Estimates for ideal, clean interfaces

According to ML-estimated r2SCAN+rVV10, the RuB2(110) (ruthenium diboride type)–Zn(0001) interface (remark: this method has passed no lab check, and failed one on pairs that react) has an ideal work of separation of 1.9 J/m2.
According to ML-estimated r2SCAN+rVV10, I4/mmm Pt2Si(100) on R-3m KHoS2(10-14) (remark: this method failed a lab check: work of separation) has an ideal work of separation of 1.1 J/m2.
At the ML-estimated r2SCAN+rVV10 level, a ScAuSn(110)/LaTaO4(100) stack shows an ideal work of separation of 1 J/m2.
At the ML-estimated r2SCAN+rVV10 level, a NiSi(001)/InSe(0001) (P-6m2) stack (remark: this method failed a lab check: work of separation) shows an ideal work of separation of 0.5 J/m2.
According to ML-estimated r2SCAN+rVV10, the W-terminated W2B(001) (CuAl2 type)–Ca(001) interface (remark: this method has passed no lab check, and failed one on pairs that react) has an ideal work of separation of 2.5 J/m2.
According to ML-estimated r2SCAN+rVV10, a TiSi2(010) (Fddd)/PtSe2(0001) stack has an ideal work of separation of 0.9 J/m2.
According to ML-estimated r2SCAN+rVV10, a PdAs2(110)/InAs(110) stack (remark: this method failed a lab check: work of separation) has an ideal work of separation of 1.2 J/m2.
At the ML-estimated r2SCAN+rVV10 level, a Cs2PbCl6(100)/rhombohedral LaAlO3(01-12) stack shows an ideal work of separation of 0.7 J/m2.
At the ML-estimated r2SCAN+rVV10 level, P63/mmc Ta2AlC(0001) on P-3m1 CaMg2Sb2(0001) (remark: this method failed a lab check: work of separation) shows an ideal work of separation of 2.2 J/m2.
At the ML-estimated r2SCAN+rVV10 level, a TaNi2(110)/Cu2MgSiSe4(010) stack (remark: this method failed a lab check: work of separation) shows an ideal work of separation of 1.7 J/m2.
At the ML-estimated r2SCAN+rVV10 level, a Mo3Ga(111)/NaYS2(0001) stack (remark: this method failed a lab check: work of separation) shows an ideal work of separation of 1.2 J/m2.
At the ML-estimated r2SCAN+rVV10 level, I4/mcm Zr2Ni(110) on Fm-3m Au(111) shows an ideal work of separation of 3.8 J/m2.
At the ML-estimated r2SCAN+rVV10 level, I4/mcm TlInTe2(110) on P-3m1 Ag2BaS2(10-11) shows an ideal work of separation of 0.5 J/m2.
At the ML-estimated r2SCAN+rVV10 level, a NbIr3(110)/tetragonal BaTiO3(100) stack (remark: this method failed a lab check: work of separation) shows an ideal work of separation of 2.3 J/m2.
According to ML-estimated r2SCAN+rVV10, a Cu(100)/ScSi(010) stack has an ideal work of separation of 2.5 J/m2.
At the ML-estimated r2SCAN+rVV10 level, R-3m RbNdSe2(0001) on C2/c YNbO4(010) shows an ideal work of separation of 0.3 J/m2.
At the ML-estimated r2SCAN+rVV10 level, F-43m HfPdSn(100) on Fm-3m SnTe(100) shows an ideal work of separation of 1.8 J/m2.
At the ML-estimated r2SCAN+rVV10 level, a Cr2AlC(0001)/CaTe(100) stack (remark: this method failed a lab check: work of separation) shows an ideal work of separation of 1.4 J/m2.
At the ML-estimated r2SCAN+rVV10 level, a Ru(10-10)/YCu5(10-10) stack shows an ideal work of separation of 3.8 J/m2.
According to ML-estimated r2SCAN+rVV10, P4/mmm CoPt(101) on I4/mmm MoSi2(101) has an ideal work of separation of 3.8 J/m2.
According to ML-estimated r2SCAN+rVV10, a Bi4Se3(0001)/Sb2TeSe2(0001) stack (remark: this method failed a lab check: work of separation) has an ideal work of separation of 0.4 J/m2.
According to ML-estimated r2SCAN+rVV10, a V3Ge(100)/RuSi(100) stack (remark: this method failed a lab check: work of separation) has an ideal work of separation of 4.7 J/m2.
According to ML-estimated r2SCAN+rVV10, a trigonal SiO2(10-11)/CsAu(110) stack has an ideal work of separation of 0.8 J/m2.
According to ML-estimated r2SCAN+rVV10, a fcc Co(111)/NaBiO3(0001) stack (remark: this method failed a lab check: work of separation) has an ideal work of separation of 3.7 J/m2.